crystal; theory; remark; mass density ρm [g/cc]
In9Sb26Se65 glass; ML-r2SCAN+rVV10; a learned potential made the glass; 5.21
72SiO2·20BaO·8ZrO2 glass; ML-r2SCAN+rVV10; a learned potential made the glass; 3.26
amorphous As27Ge23Se50; ML-r2SCAN+rVV10; a learned potential made the glass; 4.42
amorphous Si87Ca10Fe3 oxide; ML-r2SCAN+rVV10; a learned potential made the glass; 2.37